Surrogate-model predictions for known or invented materials

Within ML-r2SCAN with HSE06's shift, a-Sb<sub>39</sub>Se<sub>23</sub>S<sub>38</sub> (at.%) (remark: a learned potential made the glass; this method failed a lab check) is found to have an estimated Tauc band gap of 1.6 eV. Within ML-r²SCAN, CuCaO [I4/mmm, tetragonal] (for T = 300 K) is found to have a κ<sub>lat</sub> without phonon-isotope scattering of 6 W/m·K. Within ML-r2SCAN+U, CePaSbO<sub>6</sub> [P-31c, trigonal] is found to have an electron effective mass of 38 m₀. Within ML-r2SCAN+rVV10, a-Zr<sub>0.4</sub>Hf<sub>0.22</sub>Y<sub>0.21</sub>Si<sub>0.17</sub>O<sub>0.76</sub>N<sub>0.76</sub> (remark: a learned potential made the glass) is found to have a material density of 6.1 g/cc.